amorphous SiO2/HfO2 with an oxide layer of 75% Sn and 25% Ge; ML-r²SCAN (remark: a learned potential made the glass; this method failed a lab check; the HfO2 is largely crystalline); ΔVt -0.036 V
a-HfO2 covered by crystalline HfTaC2, with 2 interfacial O atoms per nm²; ML-r²SCAN (remark: a learned potential made the glass); unrelaxed interfacial separation energy per unit area 3.92 J m-2
SnGd6IO13F3 [#8]; ML-G0W0 with spin-orbit coupling; predicted energy band gap 4.80 eV
Y2Te3(210) [#62], from the bulk band edges; ML-HSE; VBM depth below vacuum 4.99 eV
MgTeO3 [P6322]; ML-r²SCAN; average LTC at 300 K excluding isotope scattering, from r2SCAN Boltzmann transport calculations 5.7 W/m-K
Co2Si9(111) [#14]; ML-r²SCAN; r²SCAN ΔE_ads(F) -1.55 eV
bilayer Nb2AgTe4; ML-r2SCAN+rVV10 (remark: this method failed a lab check); work of adhesion (Wad) 0.449 J m-2
As23Ge22Se31Si24 glass; ML-r²SCAN (remark: a learned potential made the glass); zero-frequency dielectric constant 13.3
ZnMgCs2As2 [#72], As vacancy defect; ML-DD-RSH-CAM (remark: further charges may be stable); ε(+/0) − Ev 1.64 eV
As13S8Sb9Se70 glass; ML-r2SCAN+D3 (remark: a learned potential made the glass); formation energy E_f 0.01 eV atom⁻¹
NiCu2Cl6 [#12]; ML-HSE; ion-clamped dielectric constant 3.73
LaAl0.75Y0.25O3–KTa0.75Sb0.25O3 heterointerface (substrate: YInO3(001)); an ML model of a dielectric-dependent hybrid with spin–orbit coupling (remark: this method failed a lab check); conduction band lineup (second layer measured from the first layer) -2.35 eV
PbSnO3/BiAlO3 on Sr0.5Pb0.5SnO3(001); an ML model of a dielectric-dependent hybrid with spin–orbit coupling (remark: this method failed a lab check); conduction band lineup (second layer measured from the first layer) -0.36 eV
N68Zr32 glass (mass density 2.895 g cm⁻³); ML-r2SCAN+rVV10 (remark: a learned potential made the glass); Young's modulus E 231 GPa
Ba0.5Sr0.5Hf0.25Sn0.75O3–BaZrO3 heterointerface (substrate: SrHf0.75Ti0.25O3(001)); an ML model of a dielectric-dependent hybrid with spin–orbit coupling (remark: this method failed a lab check); valence band lineup (first layer measured from the second layer) -0.25 eV
V2Pd2O7(001) [#15], from the bulk band edges; ML-HSE; VBM depth below vacuum 7.23 eV